rhombohedral AlF3(01-12) on a tetragonal AlInP2(001) [zincblende (100)] substrate by ML-r²SCAN+rVV10 with HSE06 band edges → valence-band edge of AlF3 above that of AlInP2 -7.25 eV
tetragonal AlInP2(100) [zincblende (110)] on a tetragonal CuGaS2(110) substrate, coincidence cell 3 by ML-r²SCAN+rVV10 with HSE06 band edges → valence-band edge of AlInP2 above that of CuGaS2 0.09 eV
F-43m GaAs(111)A on C2221 BaNb2O6(001) by ML-r²SCAN+rVV10 with HSE06 band edges → valence-band edge of GaAs above that of BaNb2O6 3.90 eV
rhombohedral RbSmO2(10-14) on a tetragonal SnO2(100) substrate by ML-r²SCAN+rVV10 with HSE06 band edges (remark: 4f levels left out) → valence-band edge of RbSmO2 above that of SnO2 2.19 eV
tetragonal AgAlS2(110) on a monoclinic YTaO4(001) substrate by ML-r²SCAN+rVV10 with HSE06 band edges → valence-band edge of AgAlS2 above that of YTaO4 2.53 eV
orthorhombic La2TiO5(001) on an antifluorite Li2O(111) substrate by ML-r²SCAN+rVV10 with HSE06 band edges → valence-band edge of La2TiO5 above that of Li2O -0.55 eV
R-3m BaGeF6(11-20) on P42/mnm SnO2(110) by ML-r²SCAN+rVV10 with HSE06 band edges → valence-band edge of BaGeF6 above that of SnO2 -2.63 eV
trigonal BaMg2Bi2(0001) on an orthorhombic SrZnO2(101) substrate by ML-r²SCAN+rVV10 with HSE06 band edges → valence-band edge of BaMg2Bi2 above that of SrZnO2 3.30 eV